Machine-learning estimates, not calculations

At the ML-r²SCAN+rVV10 level, cubic PdCu3(110) deposited on tetragonal InGaSb2(112) [zincblende (110)] (remark: this method failed a lab check: work of separation) shows a work of separation per unit area of 2.3 J/m².
According to ML-r²SCAN+rVV10, Cmce LaOS(110) on P-3m1 MgBr2(0001) has a work of separation per unit area of 0.3 J/m².